Estimated by a model fitted to DFT

Crystal	Symmetry	System	Functional	Remark	Result
zinc-blende GaAs	-	Te on As's site next to interstitial Be	ML-HSE06	shallow levels aren't counted	E(+3/+1) − E_VBM 0.5 eV
theta-Al2O3	-	N interstitial beside C substituting for O	ML-HSE06	shallow levels aren't counted	thermodynamic charge transition level (0/-1) from the valence band 4.05 eV
zinc-blende GaSb	F-43m	Ga_Sb substitution beside silver at a gallium site	ML-predicted HSE06	shallow levels aren't counted	0/-1 ionization level above the VBM 0.19 eV
SiGe, ordered as zinc blende (the real alloy is random)	-	Cd on the Si site paired with substitutional Sn on the Si sublattice	ML-estimated HSE06	shallow levels aren't counted	E(0/-1) − E_VBM 0.22 eV
Hf0.5Zr0.5O2 in hafnia's polar orthorhombic form, with Hf and Zr in alternate (001) planes	-	C replacing a Hf atom paired with S on the O site	estimated HSE06	shallow levels aren't counted	location of ε(0/-2) above the valence band edge 4.52 eV
wurtzite ZnO	-	nearest-neighbour pair of Ga substituting for O and the S-on-O substitution	ML-predicted HSE06	shallow levels aren't counted	+1/-1 level relative to the VBM 1.88 eV
bixbyite In2O3	Ia-3	complex of a Re atom occupying an In site and a V_O vacancy	estimated HSE06	shallow levels aren't counted	location of ε(+3/+2) above the valence band edge 1.9 eV
monoclinic ZrO2	P21/c	Mg on Zr's site next to P on Zr's site	ML-estimated HSE06	shallow levels aren't counted	E(-1/-3) − E_VBM 4.46 eV
Si2N2O	Cmc21	V_Si defect paired with Ti substituting for Si at nearest-neighbour distance	estimated HSE06	shallow levels aren't counted	transition level above valence band (+1/0) 1.09 eV
wurtzite AlN	-	complex of a single N vacancy and a single C interstitial at nearest-neighbour separation	ML-HSE06	shallow levels aren't counted	transition level above valence band (0/-1) 3.31 eV
zinc-blende AlAs	F-43m	nearest-neighbour configuration of the F_i defect and substitutional Te on the As site	surrogate HSE06	shallow levels aren't counted	+2/0 thermodynamic level (from VBM) 0.14 eV
crystalline InGaZnO4, with Ga and Zn ordered in rows	-	W at a site normally held by Zn adjacent to the Li interstitial	ML-predicted HSE06	shallow levels aren't counted	+2/+1 level relative to the VBM 2.82 eV
rutile GeO2	P42/mnm	Nb_Ge-Si_O pair	estimated HSE06	shallow levels aren't counted	transition level above valence band (+3/+1) 1.71 eV
wurtzite GaN	P63mc	tin replacing a gallium atom paired with an iron atom at an interstitial site	surrogate HSE06	shallow levels aren't counted	ε(+3/+2) above the valence band maximum 0.33 eV
hafnon, HfSiO4	-	first-neighbour pair formed by substitutional Si on the Hf site and substitutional Sn on the Hf site	ML-HSE06	shallow levels aren't counted	transition level for -2/-3 relative to the VBM 5.83 eV
2H-tungsten(IV) selenide	No. 194	complex of an interstitial vanadium atom and an interstitial F atom	ML-estimated HSE06 hybrid DFT	shallow levels aren't counted	(1+/0) thermodynamic transition level above the valence band edge 1.17 eV